Estimates for ideal, clean interfaces

CoPt(101) on a Pt₂Ge₃(201) substrate by estimated r2SCAN+rVV10 => ideal work of separation (W_sep) 3.05 J/m^2
Ta₅B₆(010) on a Mo₃Te₄(101̄1) substrate by estimated r2SCAN+rVV10 => ideal work of separation (W_sep) 1.47 J/m^2